# A fitted model's guesses for known or invented materials (not simulated directly)

ordered Cd0.125Zn0.875Se (F-43m, no. 216), Se interstitial migration, path: the easiest; ML-r2SCAN on a learned potential's paths; activation energy for migration 0.3 eV
AgBS2 (I-42d, no. 122), Ag vacancy diffusion, ion charge: 1, path: the easiest; ML-r2SCAN on a learned potential's paths; activation energy for migration 0.3 eV
Mg-Ga-Sn compound Mg6Ga5Sn (Immm, no. 71), Mg vacancy diffusion, path: the easiest; ML-r2SCAN on a learned potential's paths; activation energy for migration 0.5 eV
samarium osmium oxide Sm3OsO7 (Cmcm, no. 63), Sm interstitial migration, ion charge: 3, path: the easiest; ML-HSE06 on a learned potential's paths; activation energy for migration 1.1 eV
Mg-Ti-Mo compound MgTi2Mo (P4/mmm, no. 123), Mo vacancy diffusion, path: the easiest; ML-r2SCAN on a learned potential's paths; activation energy for migration 1.4 eV
aluminum zinc phosphide AlZn5P (P4/mmm, no. 123), Al vacancy diffusion, path: the easiest; ML-r2SCAN on a learned potential's paths; activation energy for migration 1.0 eV
tin carbide SnC3 (P-4m2, no. 115), C vacancy diffusion, path: the easiest; ML-r2SCAN on a learned potential's paths; activation energy for migration 1.1 eV
NbLi2K2Sb3O12 (R3, no. 146), K interstitial migration, ion charge: 1, path: the easiest; ML-HSE06 on a learned potential's paths; activation energy for migration 0.7 eV
Dy2O3 (Ia-3), O migration by the vacancy mechanism, charge: -2, path: the easiest; ML-HSE06 on a learned potential's paths; activation energy for migration 1.0 eV
CuSc3SiSe7 (P6_3, no. 173), Cu vacancy diffusion, ion charge: 1, path: the easiest; ML-HSE06 on a learned potential's paths; activation energy for migration 0.6 eV
Sn2ZnCdTl4S8 (P-42m, no. 111), Tl interstitial migration, ion charge: 1, path: the easiest; ML-r2SCAN on a learned potential's paths; activation energy for migration 0.3 eV
RaMoP2O8 (P-1, no. 2), Ra vacancy diffusion, ion charge: 2, path: the easiest; ML-HSE06 on a learned potential's paths; activation energy for migration 1.6 eV